{"formula": "rhodium silicide contact on β-Ga₂O₃(2̄01)", "xc": "ML-r2SCAN", "γ_int [J/m2]": 0.63}
{"formula": "TiMoSb4", "sg": "Cm", "case": "(10-1) surface", "xc": "ML-r2SCAN+rVV10", "surface formation energy [J/m2]": 1.01}
{"formula": "In₂₄Sr₇LaO₃₂ (indium strontium lanthanum oxide)", "sg": "R3m", "xc": "ML-r2SCAN0", "predicted band-gap energy [eV]": 1.92}
{"formula": "Hf₂V₂Ru intermetallic", "sg": "I4/mmm", "case": "(100) face", "xc": "ML-r2SCAN", "vacuum work function [eV]": 3.61}
{"formula": "a-SiO₂/a-HfO₂ (oxide layer: 75% Te + 25% Sm)", "xc": "ML-r2SCAN", "remark": "a learned potential made the glass; this method failed a lab check; the HfO2 is largely crystalline", "ΔVt [V]": -0.700}
{"formula": "silicon monosulfide (SiS)", "sg": "C2/c", "xc": "ML-HSE06", "predicted band-gap energy [eV]": 0.94}
{"formula": "FrNa₂Br₃ (francium sodium bromide)", "sg": "P3̄m1", "xc": "ML-r2SCAN+rVV10", "predicted band-gap energy [eV]": 4.45}
{"formula": "MoMnNi6", "sg": "P4/mmm", "xc": "ML-r2SCAN", "intraband plasma frequency [eV]": 2.50}